Predictions of a model fitted to DFT (not first-principles results).

When La3Se4 in I-43d is calculated with ML-r²SCAN, the phonon-limited resistivity at 300 K is 313 μΩ cm.